Estimates, from a fitted model

Datasheet — SrNi2Sb1.78P0.22
ML-estimated shear modulus μ ........ 35.7 gigapascals
Datasheet — Li<sub>2</sub>CaAs<sub>3</sub>H<sub>3</sub>O<sub>11</sub>
ML-estimated shear modulus μ ........ 36.1 gigapascals